crystal, symmetry, theory, G-modulus [GPa]
Ba8Zn21IrRu7Pt3, C2/m, ML-DFT (r2SCAN), 22
CCo3Mo3, Fd-3m, ML-DFT (r2SCAN), 105